Output of a DFT surrogate for possibly hypothetical materials.

SiTc2Ni9B6Ir3 (P6/mmm, #191) was studied in ML-r2SCAN, where its F_vib including zero-point energy at 100 K equals 53 meV per atom.
Within ML-r2SCAN+U, Sr2SnTaO6 (P1, #1) is found to have a F_vib including zero-point energy at 100 K of 51 meV per atom.